# Values estimated by a neural network for possibly hypothetical materials (not simulated directly)

tetragonal BaTiO$_{3}$(100)/Zn(0001); ML-r²SCAN+rVV10 (remark: this method failed a lab check); work per unit area to separate the interface into two free surfaces: 0.90 J m⁻²
Dy2Ga5 (I4/mmm), (100) surface; ML-DFT-r2SCAN; surface formation energy: 1.15 J m⁻²
CuSbSe2 (Pnma), neutral Sb vacancy, Sb-rich; ML-r²SCAN+rVV10; ΔE$_{f}$: 1.25 eV
Cu$_{2}$SnTe$_{3}$(010) deposited on BaTe(100); ML-r²SCAN+rVV10 with HSE06 band edges (remark: this method failed a lab check); electron injection barrier: 1.19 eV
Si3N4 (P-43m), (100) surface, from the bulk band edges; ML-DFT-r2SCAN; ionization potential (IP): 7.47 eV
SrZnO$_{2}$(001) grown on hexagonal MoS$_{2}$(0001); ML-r²SCAN+rVV10 with HSE06 band edges; valence-band offset (SrZnO$_{2}$ minus MoS$_{2}$): -0.86 eV
ScGa3 (I4/mmm), (103) surface; ML-DFT (LDA); workfunction: 4.29 eV
amorphous Fe62Co14Ga14P10; ML-DFT-r2SCAN (remark: a learned potential made the glass; the modulus is about 15% above a fully relaxed glass's); elastic modulus: 136 GPa
Cs$_{3}$V$_{4}$O$_{8}$(TeO$_{3}$)$_{2}$I (Pnnm); ML-r²SCAN+U; enthalpy of formation: -2.07 eV per atom
RbAlTe2 (I4/mcm); ML-DFT-r2SCAN; r2SCAN high-frequency relative permittivity: 5.31
amorphous Ge$_{20}$Te$_{52}$Se$_{28}$ (at.%); ML-DFT-r2SCAN (remark: a learned potential made the glass); low-frequency dielectric constant: 18.4
Hg$_{2}$ZnTeS$_{2}$ (Cmc2$_{1}$), antisite sulfur on the tellurium sublattice (S$_{Te}$), in the growth that favours it most; ML-r²SCAN+rVV10 with HSE06 band edges (remark: further charges may be stable); formation energy ΔE$_{f}$ with the Fermi level at the center of the bandgap: 0.00 eV
ZrTi$_{3}$Sn$_{6}$N$_{10}$ (P1); ML-DFT-r2SCAN; predicted electronic band gap: 0.00 eV
ML WS$_{2}$ supported on RuAl(110); ML-r²SCAN+rVV10; unrelaxed W$_{sep}$: 1.36 J m⁻²
ZrS3 (Cmcm), As on S's site; ML-DFT-HSE06 (remark: further charges may be stable); (1-/0) charge transition level above the VBM: 1.26 eV
amorphous Sn47Mo28Zn25 oxide; ML-r²SCAN+rVV10 (remark: a learned potential made the glass); elastic modulus: 90 GPa
CsCdGaFe$_{4}$Te$_{6}$ (R3m); ML-r²SCAN+rVV10; mean linear CTE at room temperature: 12.0 10⁻⁶/K
PZn$_{2}$O$_{2}$(AsO$_{4}$) (Cmc2$_{1}$); ML-DFT-HSE06; electronic contribution to the dielectric constant: 2.93
SnS (P2$_{1}$2$_{1}$2$_{1}$); ML-DFT-r2SCAN (remark: without LO-TO splitting); highest optical phonon frequency at Γ: 289 cm⁻¹
LaNiGeN (P4/nmm); ML-DFT-HSE06; predicted electronic band gap: 0.00 eV
Co$_{9}$Ni$_{2}$Si$_{26}$ (P$\bar{3}$m1), (0001)-oriented surface; an ML model of the study of adsorption in HSE06+D4 (starting from r²SCAN's structures); ΔE_H* (HSE06+D4): -0.48 eV
RuAl(110) on ZnF2(100) (rutile structure); ML-r²SCAN+rVV10 with HSE06 band edges; electron injection barrier: 1.53 eV
CdSe (F$\bar{4}$3m), selenium vacancy (V$_{Se}$) diffusion, ion charge: -2, path: the easiest; ML-HSE06 on a learned potential's paths; migration energy: 1.17 eV
ZnW$_{4}$ (R$\bar{3}$m), (0001)-oriented surface; ML-DFT-r2SCAN; surface formation energy: 1.84 J m⁻²